Approximate values from a learned model for known or invented materials (not calculations):

formula & space group & method & predicted energy gap including spin-orbit interaction [eV] \\
\hline
aluminate sodalite Cd$_{4}$Al$_{6}$O$_{12}$Te & - & ML-r2SCAN & 3.03 \\
tetragonal Y$_{11}$Al$_{2}$GeTe$_{6}$ & I4/mmm & ML-r2SCAN & 0.00 \\
rhombohedral Li$_{2}$Sn$_{2}$TeO$_{2}$ & R$\bar{3}$m & ML-r2SCANh & 1.37 \\
monoclinic Ba$_{2}$InV$_{3}$O$_{11}$ & P2$_{1}$/c & ML-HSE06 & 4.81 \\